ML-DFT (r2SCAN) predicts that Hf₇Ni₂Sb₃As₂ in Pnma, #62 has an elastic constant C13 of 80 GPa. ML-DFT (r2SCAN) gives SrAuAl₂ in P4/nmm, #129 an elastic constant C13 of 38 GPa. ML-DFT (r2SCAN) predicts that Ag₂Au₃In in R32, #155 has an elastic constant C13 of 94 GPa. ML-DFT (r2SCAN) gives CaSnS₃ in Pnma, #62 an elastic constant C13 of 38 GPa. ML-DFT (r2SCAN) gives Bi₄PoTe₄Se in P2/m, #10 an elastic constant C13 of 19 GPa. ML-r2SCAN+rVV10 gives Ba₂PtAs₂ in C2/m, #12 an elastic constant C13 of 33 GPa. ML-r2SCAN+rVV10 gives Na₂MgS₂ in Ibam, #72 an elastic constant C13 of 23 GPa. ML-DFT (r2SCAN) predicts that AgHIn₆ in P4/mmm, #123 has an elastic constant C13 of 42 GPa. ML-DFT (r2SCAN) gives ThRh₂B₂C in I4/mmm, #139 an elastic constant C13 of 165 GPa. ML-r2SCAN+U gives Ca₂AlVO₅ in Cc, #9 an elastic constant C13 of 88 GPa. ML-DFT (r2SCAN) gives PtAuIn3 in I4mm an elastic constant C13 of 73 GPa. ML-DFT (r2SCAN) predicts that Ca₂AuGe₃ in P6/mmm, #191 has an elastic constant C13 of 24 GPa. ML-r2SCAN+rVV10 gives Ca₂PtGe₂ in C2/m, #12 an elastic constant C13 of 40 GPa. ML-DFT (r2SCAN) predicts that HfPd₆Cu₂ in C2/m, #12 has an elastic constant C13 of 132 GPa. ML-DFT (r2SCAN) gives La₂Sr₃Al₅Sn in P-6m2, #187 an elastic constant C13 of 26 GPa. ML-r2SCAN+rVV10 predicts that C₁₀Li₁₀As₂O₄ in P2₁/c, #14 has an elastic constant C13 of 25 GPa.